These calculated values have been blurred a little, so none is exact

Q: What does approximate HSE06 give for substitutional Mg on the Hf sublattice in polar orthorhombic HfO2 [Pca21] (remark: the host may rearrange around Mg_Hf(0))?
A: The 0/-2 thermodynamic level (from VBM) is 1.31 eV.

Q: What does approximate HSE06 give for the nearest-neighbour pair of Mg at a site normally held by Ga and interstitial H in β-Ga2O3?
A: The binding energy (positive if they attract) (Mg_Ga(0) + H_i(+1) → Mg_Ga–H_i(+1)) is 0.49 eV.

Task: estimate the approximate HSE06 result for the Sc_Si-Si_C pair in 4H-SiC.
Answer: binding energy for all-neutral constituents 1.23 eV